Surrogate-model predictions

Within ML-r2SCAN+rVV10, a film of Ta (110) on KErTe2 (10-14) (remark: this method failed a lab check: work of separation) is found to have a work of separation of 1.52 J/m².